Neural-network predictions for known or invented materials

formula & theory & remark & Schottky barrier height for electrons [eV] \\
\hline
PtIn$_{2}$/AlN(10$\bar{1}$0) stack & ML-r2SCAN with HSE06 band edges & this method failed a lab check & 3.14 \\
IrO$_{2}$/ZnO(0001) stack & ML-r2SCAN with HSE06 band edges & this method failed a lab check & 1.21 \\
Ti$_{2}$Pd$_{3}$/Si(100) stack & ML-r2SCAN with HSE06 band edges & this method failed a lab check & 0.50 \\
NiGa/AlGaN$_{2}$(000$\bar{1}$) stack & ML-r2SCAN with HSE06 band edges & this method failed a lab check & 1.77 \\
Er$_{3}$Si$_{5}$/4H-SiC(0001) stack & ML-r2SCAN with HSE06 band edges & this method failed a lab check; 4f levels left out & 1.29 \\
V$_{3}$Rh/AlP(110) stack & ML-r2SCAN with HSE06 band edges & this method failed a lab check & 0.67 \\
FeB4 on GaN(000-1) & ML-r2SCAN with HSE06 band edges & this method failed a lab check & 0.06 \\
RuB2 on α-Ga2O3(0001) & ML-r2SCAN with HSE06 band edges & this method failed a lab check & 0.52 \\
NbB$_{2}$/AlGaSb$_{2}$(110) stack & ML-r2SCAN with HSE06 band edges & this method failed a lab check & 0.33 \\
Ti$_{5}$Sn$_{3}$/3C-SiC(100) stack & ML-r2SCAN with HSE06 band edges & this method failed a lab check & 0.29 \\
FeB$_{4}$/CdSe(10$\bar{1}$0) stack & ML-r2SCAN with HSE06 band edges & this method failed a lab check & -0.16 \\
IrTe2 on InP(001) & ML-r2SCAN with HSE06 band edges & this method failed a lab check & 0.52 \\
Ta$_{2}$AlC/AlAs(110) stack & ML-r2SCAN with HSE06 band edges & this method failed a lab check & 0.48 \\
Ni$_{2}$In/AlGaAs$_{2}$(001) stack & ML-r2SCAN with HSE06 band edges & this method failed a lab check & 0.96 \\
MoNi4 on 6H-SiC(0001) & ML-r2SCAN with HSE06 band edges & this method failed a lab check & 1.31 \\
YAu/diamond(110) stack & ML-r2SCAN with HSE06 band edges & this method failed a lab check & 4.28 \\